# Learned estimates of DFT results for known or invented materials (not first-principles results)

Q: What does an ML model of the study of a defect (r2SCAN, against HSE06's band edges) give for Ru substituting for Ag in Ag2CdSiTeS3 [Cm] (remark: further charges may be stable)?
A: The energy of formation of the defect with the Fermi energy at the gap centre, in the growth limit that favours it is 2.57 eV.